Properties predicted by machine learning for real and hypothetical materials.

We ran ML-r2SCAN on rock-salt RaS (temperature: 300) and found that its directionally averaged lattice thermal conductivity κ$_{l}$ at 300 K for a monoisotopic composition (Peierls–Boltzmann equation, r2SCAN) is 6.0 W/m-K.